Surrogate-model predictions

Compound & Functional & Work of interfacial separation [J m-2] \\
\hline
ζ-Fe2N-type V2C(110) with a cubic YH2(110) overlayer & surrogate r2SCAN+rVV10 & 3.05 \\
orthorhombic Sr3As4(010) with a tetragonal RbAlF4(100) overlayer & surrogate r2SCAN+rVV10 & 0.48 \\
Pm-3m LaZn(100) on P6/mmm ScB2(0001) & surrogate r2SCAN+rVV10 & 4.48 \\
I-42m Cu2ZnGeSe4(001) on F-43m GaP(110) & surrogate r2SCAN+rVV10 & 0.58 \\